{"formula": "Ca4 Ga2 O12 Ta1 V1", "sg": "P-1", "case": "(112) surface plane", "xc": "ML-DFT (r2SCAN)", "surface energy [J/m²]": 1.2}
{"formula": "Ag2 Au3 Zn8", "sg": "I-42m", "case": "(001) surface plane", "xc": "ML-DFT (r2SCAN)", "surface energy [J/m²]": 0.9}
{"formula": "C12H18N2O3S", "sg": "P-1", "case": "(-121) surface plane", "xc": "ML-DFT (r2SCAN)", "surface energy [J/m²]": 0.1}
{"formula": "As1 O6 Si1 Y1", "sg": "P21/m", "case": "(11-3) surface plane", "xc": "ML-DFT (r2SCAN)", "surface energy [J/m²]": 0.9}
{"formula": "Au4 In2 Sb1 Sn1", "sg": "Cm", "case": "(111) surface plane", "xc": "ML-DFT (r2SCAN)", "surface energy [J/m²]": 0.6}
{"formula": "Hg1 Sn4", "sg": "P6/mmm", "case": "(10-10) surface plane", "xc": "ML-DFT (r2SCAN)", "surface energy [J/m²]": 0.4}
{"formula": "Hg4(NH2)(OH)2Cl5", "sg": "Pm", "case": "(001) surface", "xc": "ML-DFT (r2SCAN)", "surface energy [J/m²]": 0.1}
{"formula": "Na7C8S3", "sg": "Pmm2", "case": "(102) surface", "xc": "ML-r2SCAN+rVV10", "surface energy [J/m²]": 0.5}
{"formula": "Ge1 Ni7 P2 Sb2", "sg": "I4/mmm", "case": "(103) surface plane", "xc": "ML-DFT (r2SCAN)", "surface energy [J/m²]": 1.2}
{"formula": "Ga6 Y1 Zr2", "sg": "P6/mmm", "case": "(0001) surface plane", "xc": "ML-DFT (r2SCAN)", "surface energy [J/m²]": 1.5}
{"formula": "ZrTa3Re4", "sg": "Im-3m", "case": "(321) surface", "xc": "ML-DFT (r2SCAN)", "surface energy [J/m²]": 3.5}
{"formula": "Ga14 In4 Mg1 Si1 Sr4", "sg": "I4/mmm", "case": "(103) surface plane", "xc": "ML-DFT (r2SCAN)", "surface energy [J/m²]": 0.7}